ML-DFT (r2SCAN) gives the (21-30) InRh2Au surface (space group P63/mmc, No. 194) a surface energy of 1.41 J/m2. ML-DFT (r2SCAN) predicts that the (110) Lu6Se2O surface (space group P21/c, No. 14) has a surface energy of 0.99 J/m2. ML-DFT (r2SCAN) gives the (001) surface of Ge3TiO8 (space group Immm) a surface energy of 0.99 J/m2. ML-DFT (r2SCAN) predicts that the (101) AgPd14Mn surface (space group P4/mmm, No. 123) has a surface energy of 1.69 J/m2.